Properties predicted by machine learning for materials that may not exist

When tetragonal Cu2SbBSe4 (I-4, tetragonal) is calculated with ML-r2SCANh, of the electrons alone, at long wavelengths, the double refraction is 0.155.
We ran ML-HSE06 on monoclinic VAgO2F2 (P2_1/m, monoclinic) and found that its double refraction is 0.381.
We ran ML-r2SCAN and HSE06 on cubic PaCuRa2O6 (Fm-3m, cubic) and found that its double refraction is 0.000.
We ran ML-HSE06 on trigonal AlAgCaF6 (P-31c, trigonal) and found that its double refraction is 0.023.
We ran ML-r2SCANh, of the electrons alone, at long wavelengths on orthorhombic Sn2BaO5 (Pnma, orthorhombic) and found that its double refraction is 0.059.
When triclinic CoInF6 (P-1, triclinic) is calculated with ML-r2SCAN and HSE06, the double refraction is 0.050.
We ran ML-HSE06 on tetragonal Bi2GdO4F (P4/mmm, tetragonal) and found that its double refraction is 0.142.
When triclinic WTiO5 (P-1, triclinic) is calculated with ML-HSE06, the double refraction is 0.241.
We ran ML-HSE06 on Ba2MoO5 (Pnma) and found that its double refraction is 0.065.
We ran ML-HSE06, of the electrons alone, at long wavelengths on monoclinic Nb4Ti5Ni2O21 (C2, monoclinic) and found that its double refraction is 0.232.
We ran ML-r2SCAN on orthorhombic ZrMgCu2O4 (Pbcm, orthorhombic) and found that its double refraction is 0.193.
When orthorhombic V2Bi24O41 (P222, orthorhombic) is calculated with ML-r2SCAN, of the electrons alone, at long wavelengths, the double refraction is 0.046.
When monoclinic LiSb3O8 (Cm, monoclinic) is calculated with ML-HSE06, the double refraction is 0.080.
When rhombohedral HgNi3O8Te2 (R-3m, rhombohedral) is calculated with ML-r2SCAN+U and HSE06, the double refraction is 0.104.
We ran ML-HSE06 on triclinic ZnAl2GeSe2S6 (P1, triclinic) and found that its double refraction is 0.212.
We ran ML-HSE06 on Fr3Ta(O2)4 (I-42m) and found that its double refraction is 0.024.